Neural-network predictions for known or invented materials (not simulated directly).

- Ge28Te52Se20 glass: an ML model of a learned potential density 4.96 g/cm³
- La(001) on a LaAlO3(10−10) (rhombohedral perovskite type) substrate: ML-r2SCAN+rVV10 (remark: this method failed a lab check) work of separation 1.54 J/m²
- Si0.6Ca0.32Y0.08O0.98N0.44 glass: ML-r2SCAN with HSE06's shift (remark: a learned potential made the glass; this method failed a lab check) predicted Tauc gap 5.11 eV
- Lu3MoO6 [R-3], (0001) surface: ML-r2SCAN+U surface energy 1.62 J/m2
- amorphous Si55Fe45 oxide: ML-r2SCAN+rVV10 (remark: a learned potential made the glass) density 3.11 g/cm³
- monolayer BiOI on CoSi2(111): ML-r2SCAN+rVV10 with HSE06 band edges (remark: this method failed a lab check) electron barrier 0.06 eV
- (Ta2O5)0.429(B2O3)0.252(SiO2)0.168(GeO2)0.151 glass: ML-r2SCAN+rVV10 (remark: a learned potential made the glass) formation energy -2.76 eV/atom
- film of cubic Na2Se(111) on cubic InP(111)B: ML-r2SCAN+rVV10 with HSE06 band edges valence offset (film less substrate) -1.13 eV
- Mg3Co2Ge2Te3As3 [P1]: ML-r²SCAN phonon-limited resistivity at 300 K 97 μΩ cm
- In2SiO5 [P-1]: ML-r²SCAN electronic permittivity by r2SCAN 3.61
- Mg3Ga6Fe8Sn3Pt16 [R3m], (0001) surface plane: ML-r²SCAN surface energy 0.96 J/m2
- P2F7 [P21/m]: ML-r2SCAN and r2SCAN+rVV10 static permittivity 5.01
- (Ta2O5)0.762(Al2O3)0.076(La2O3)0.067(ZnO)0.095 glass: ML-r²SCAN (remark: a learned potential made the glass) static dielectric constant 17.9
- Si22Te6Se72 glass: ML-r²SCAN (remark: a learned potential made the glass) static dielectric constant 7.04
- CaBiO3 [C2/c], (001) surface plane, from the bulk band edges: ML-HSE06 ionization energy 5.15 eV
- RuSb on β-Ga2O3(-201): ML-r2SCAN with HSE06 band edges (remark: this method failed a lab check) electron barrier 0.97 eV
- (SiO2)0.538(La2O3)0.221(Ta2O5)0.159(TiO2)0.083 glass: ML-r²SCAN (remark: a learned potential made the glass) formation energy -3.22 eV/atom
- Zr5Be2Sb2 [Cmce]: ML-r²SCAN shear modulus 56 GPa
- Ti6ThRu7 [R-3], (10-11) surface plane: ML-r²SCAN surface energy 2.45 J/m2
- rhombohedral Pt3Te4(0001) deposited on orthorhombic MgB7(001): ML-r2SCAN+rVV10 with HSE06 band edges (remark: this method failed a lab check) electron barrier 0.87 eV
- Zr4Mn4BRu8N5 [P-3m1]: ML-r²SCAN bulk modulus 241 GPa
- ZnNiSnO4 [Imma]: ML-r2SCAN+U (remark: without LO-TO splitting) top optical phonon 656 cm-1
- In0.9375Al0.0625P/Al0.125Ga0.875As0.5625Sb0.4375 heterojunction, coherently strained to (001)-oriented Zn0.125Cd0.875Se: ML-HSE06 with spin–orbit coupling (remark: this method failed a lab check) electron barrier from the first layer into the second 0.07 eV
- Ca2GaTaO6 [P63], (11-20) surface plane: ML-r²SCAN ionization energy 6.20 eV